Predictions of a model fitted to DFT (not first-principles results):

| Compound | Symmetry | System | Theory | Remark | Formation energy in the 0 charge state with the Fermi level at the valence band maximum [eV] |
|---|---|---|---|---|---|
| YCuO$_{2}$ | No. 166 | interstitial H, in the growth that favours it most | ML-r²SCAN with HSE06 band edges | further charges may be stable | 1.90 |
| Be$_{2}$(OH)Cl | No. 62 | vacant H site, in the growth that favours it most | ML-r²SCAN with HSE06 band edges | further charges may be stable | 2.18 |